* Ba₁₂Ta₇Fe₇Sn₁₁ in #10: ML-r2SCAN ΔH_f -0.3 eV/atom
* CdGe(SO₄)₃ in #2: ML-r2SCAN (remark: without LO-TO splitting) highest Γ-point phonon frequency 1338 cm⁻¹
* HfNb₈Cr₇Ga₇PIr₈ in #99: ML-r2SCAN plasma frequency 2.2 eV
* amorphous La₂₇Ta₁₃Se₆₀ (at.%): ML-r2SCAN+rVV10 (remark: a learned potential made the glass) formation energy -1.6 eV/atom
* amorphous Si41Mg38Y21 oxynitride with 36% N: ML-r2SCAN (remark: a learned potential made the glass) predicted band gap including tail states 3.2 eV
* Na₂CaUS₄ in #119, (1 1 6) face: an ML model of the study of adsorption in HSE06+D4 (starting from r2SCAN's structures) adsorption energy of oxygen from HSE06 with the D4 dispersion correction 0.2 eV
* BaCa₂AgClO₃ in #166: ML-r2SCAN static dielectric constant κ 11
* β-Al₀.₂₅In₀.₂₅Ga₁.₅O₃/β-Al₁.₅In₀.₂₅Ga₀.₂₅O₃ grown on β-Al₀.₅Ga₁.₅O₃(010): an ML model of a dielectric-dependent hybrid + spin-orbit coupling (remark: this method failed a lab check) valence-band edge of β-Al₀.₂₅In₀.₂₅Ga₁.₅O₃ above that of β-Al₁.₅In₀.₂₅Ga₀.₂₅O₃ 0.2 eV
* Mg₂Zn₃SeS₄ in #119, substitutional As impurity at the Se site (AsSe), in the growth that favours it most: ML-r2SCAN with HSE06 band edges (remark: further charges may be stable) defect formation enthalpy with the Fermi energy at midgap 0.9 eV
* Sr₂Ta₆O₁₅(TeO₃)₂ in #12, vacancy-mediated Sr self-diffusion, ion charge: 2, path: the easiest: ML-r2SCAN on a learned potential's paths migration energy ΔE_m 3.2 eV
* Y₃CuSiS₇ in #173: ML-r2SCAN+rVV10 (remark: without LO-TO splitting) highest Γ-point phonon frequency 561 cm⁻¹
* Y₂₄Al₇MoO₄₈ in #1, at 300 K: ML-r2SCAN isotope-pure lattice thermal conductivity (LTC) 6 W m⁻¹ K⁻¹
* Bi₂Te₂S in #166, substitutional O impurity at the Te site (OTe): ML-HSE06 (remark: further charges may be stable) acceptor ionization energy (0/-1) 1.0 eV
* amorphous Si₀.₄₃Sc₀.₄Al₀.₁₇O₁.₅₁₇N₀.₁₃₂: an ML model of a learned potential ρ_mass 3.0 g cm⁻³
* PtSb on c-BN(001): ML-r2SCAN with HSE06 band edges (remark: this method failed a lab check) electron Schottky barrier 3.4 eV
* Cu₂(PO₄)Sb in #1: ML-r2SCAN+U B_0 43 GPa